Formula; Space group; Case; Theory; Remark; Result
non-crystalline cobalt-zirconium-phosphorus (75 at.% Co, 14 at.% Zr and 11 at.% P); -; -; ML-DFT-r2SCAN; a learned potential made the glass; formation energy per atom -0.16 eV/atom
W(110)–tugarinovite-structured MoO2(010) interface; -; -; ML-r²SCAN+rVV10; this method failed a lab check; W_sep 3.19 J m⁻²
Na2HF; #166; -; ML-DFT-r2SCAN; -; CBM effective mass 0.61 m0
BaB5O7F3; #36; fluorine self-interstitial; ML-DFT-HSE06; further charges may be stable; donor level (+1/0) above Ev 0.86 eV
tin (Sn); #141; dilute Ir dopant; ML-DFT-r2SCAN; -; ΔH_sol (elemental solute reference) 0.24 eV
Ni(111)–In2O3(0001) (corundum type) interface; -; -; ML-r²SCAN+rVV10; this method failed a lab check; W_sep 1.47 J m⁻²
AlNbC2 (aluminum niobium carbide); #166; (10-14) facet; ML-RPBE; -; RPBE ΔE_ads(*H) -0.68 eV
P6/mmm YCu5(0001) on R-3m Ca2PI(0001); -; -; ML-r²SCAN+rVV10 with HSE06 band edges; this method failed a lab check; φBn 0.91 eV
Ba3Sr2CaO6 (barium strontium calcium oxide); #12; nitrogen-for-oxygen substitution; ML-DFT-HSE06; further charges may be stable; acceptor level (0/−1) above Ev 2.34 eV
YIn2CrS6 (yttrium indium chromium sulfide); #146; chromium vacancy migration, ion charge: 2, path: the easiest; ML-r²SCAN+rVV10 on a learned potential's paths; -; diffusion barrier 2.02 eV
gallium-hydrogen glass (92 at.% Ga and 8 at.% H, ρ = 1.914 g/cm³); -; -; ML-r²SCAN+rVV10; a learned potential made the glass; formation energy per atom 0.08 eV/atom
La2Re2SiAg10O16; #11; -; ML-r²SCANh; -; heat of formation -1.46 eV/atom
amorphous Mg79Si21 oxide; -; -; ML-DFT-HSE06; a learned potential made the glass; predicted gap with tail states 4.80 eV
Zr-Zn compound ZrZn4; #63; -; ML-DFT-r2SCAN; -; plasma frequency 4.11 eV
GaN with an a-Hf0.9B0.1O1.42Sb0.35 overlayer; -; -; ML-r²SCAN with hybrid band edges; "a learned potential made the glass; this method failed a lab check"; CBO (Hf0.9B0.1O1.42Sb0.35 relative to GaN) 1.16 eV
non-crystalline cobalt-hafnium-silicon (73 at.% Co, 14 at.% Hf and 13 at.% Si); -; -; ML-DFT-r2SCAN; a learned potential made the glass; density ρ 9.73 g/cc
junction between KNbO3 and AgSbO3, pseudomorphic on LaAlO3(001); -; -; an ML model of a dielectric-dependent hybrid + spin-orbit coupling; this method failed a lab check; CBO (AgSbO3 relative to KNbO3) -1.20 eV
TeSe4; #9; -; ML-r²SCAN+rVV10; without LO-TO splitting; highest Γ-point phonon frequency 267 cm-1
Tb5C19P12; #189; carbon–terbium anti-site defect pair, charge: 0; ML-DFT-r2SCAN; -; E_f (close antisite pair) 7.23 eV
AgGaN2 (silver gallium nitride); #122; -; ML-HSEsol; -; heat of formation 0.26 eV/atom
1L-HfSe2 contacted by Nb(100); -; -; ML-r²SCAN+rVV10 with HSE06 band edges; this method failed a lab check; φBn 0.33 eV
Tl2MoBr4Cl2; #12; -; ML-r²SCAN+U; without LO-TO splitting; highest Γ-point phonon frequency 316 cm-1
CsUSbO6; #74; -; ML-DFT-r2SCAN; -; CBM effective mass 18.9 m0
YNi3CoB; P6/mmm; (10-12) surface; ML-DFT-r2SCAN; -; specific surface energy 2.12 J m⁻²
junction between AlAs1−xPx (x = 0.25) and Hg0.1875Zn0.1875Mg0.625S, pseudomorphic on Ge(110); -; -; ML-HSE06 + spin-orbit coupling; this method failed a lab check; CBO (Hg0.1875Zn0.1875Mg0.625S relative to AlAs0.75P0.25) -0.36 eV
BaZnTi2N4 (barium zinc titanium nitride); #146; (0001) facet; ML-DFT-r2SCAN; -; ionization energy 2.50 eV
CsAg2CuS2 (cesium silver copper sulfide); #12; (13-1) facet; ML-r²SCAN+rVV10; -; ionization energy 4.55 eV
junction between β-Ga2O3 and β-Al0.25In0.5Ga1.25O3, pseudomorphic on β-Al1.5In0.25Ga0.25O3(010); -; -; an ML model of a dielectric-dependent hybrid + spin-orbit coupling; this method failed a lab check; CBO (β-Al0.25In0.5Ga1.25O3 relative to β-Ga2O3) -0.36 eV
ZnAl2GeAs4; I-4; -; ML-r²SCAN+rVV10, quasi-harmonic to first order; -; direction-averaged linear expansion coefficient αL(300 K) computed with the r2SCAN functional 5.5 ppm/K
YZnPO; #166; hydrogen interstitial; an ML model of the study of a defect (r²SCAN, against HSE06's band edges); further charges may be stable; defect formation energy at mid-gap under the most favorable growth conditions 0.77 eV
Si16S31; #1; -; ML-DFT-HSE06; -; high-frequency dielectric constant 4.45
hexagonal AuSn(0001) on tetragonal SrWO4(001); -; -; ML-r²SCAN+rVV10; this method failed a lab check; W_sep 0.43 J m⁻²